Surrogate-model predictions

{"compound": "R-3m RbNdSe2(0001) on P41212 SiO2(101)", "method": "estimated r2SCAN+rVV10", "work of separation W_sep [J m-2]": 0.74}
{"compound": "tetragonal TeO2 (100) covered by fcc Co (100)", "method": "estimated r2SCAN+rVV10", "remark": "this method failed a lab check: work of separation", "work of separation W_sep [J m-2]": 1.14}
{"compound": "Pnma Rb2ZnCl4(010) on P2/c ScNbO4(110)", "method": "estimated r2SCAN+rVV10", "work of separation W_sep [J m-2]": 0.5}
{"compound": "fcc Al (100) covered by tetragonal Mo2B (211)", "method": "estimated r2SCAN+rVV10", "work of separation W_sep [J m-2]": 3.78}
{"compound": "Fm-3m Yb(111) on P-3m1 CaMg2Bi2(0001)", "method": "estimated r2SCAN+rVV10", "remark": "this method failed a lab check: work of separation", "work of separation W_sep [J m-2]": 1.15}
{"compound": "cubic Si (110) covered by hexagonal Cd (10-10)", "method": "estimated r2SCAN+rVV10", "remark": "this method failed a lab check: work of separation", "work of separation W_sep [J m-2]": 1.6}
{"compound": "Sc (0001) deposited on B-ended AlB2 (0001)", "method": "estimated r2SCAN+rVV10", "remark": "this method has passed no lab check, and failed one on pairs that react", "work of separation W_sep [J m-2]": 5.02}
{"compound": "Pm-3m ZrRh3(100) on Cmc21 MoP2(010)", "method": "estimated r2SCAN+rVV10", "work of separation W_sep [J m-2]": 4.01}
{"compound": "cubic Ir (111) covered by orthorhombic ZrTe5 (010)", "method": "estimated r2SCAN+rVV10", "work of separation W_sep [J m-2]": 1.32}
{"compound": "Fd-3m LuRh2(100) on P63/mmc Ru(10-11)", "method": "estimated r2SCAN+rVV10", "work of separation W_sep [J m-2]": 4.36}
{"compound": "P63/mmc Re(10-10) on I4/mmm SrGa4(101)", "method": "estimated r2SCAN+rVV10", "work of separation W_sep [J m-2]": 3.4}
{"compound": "C15 YPt2 (110) covered by cubic LaMg2 (110)", "method": "estimated r2SCAN+rVV10", "work of separation W_sep [J m-2]": 3.2}
{"compound": "I4/mmm WSi2(001) on Pm-3n V3Si(100)", "method": "estimated r2SCAN+rVV10", "work of separation W_sep [J m-2]": 4.59}
{"compound": "tetragonal XeF2 (101) covered by orthorhombic CsPbBr3 (010)", "method": "estimated r2SCAN+rVV10", "work of separation W_sep [J m-2]": 0.23}
{"compound": "tetragonal Ba4Sb2O (001) covered by fluorite CaF2 (110)", "method": "estimated r2SCAN+rVV10", "work of separation W_sep [J m-2]": 0.42}
{"compound": "rhombohedral NaInS2 (10-14) covered by monoclinic Ni3Sn4 (100)", "method": "estimated r2SCAN+rVV10", "remark": "this method failed a lab check: work of separation", "work of separation W_sep [J m-2]": 1.36}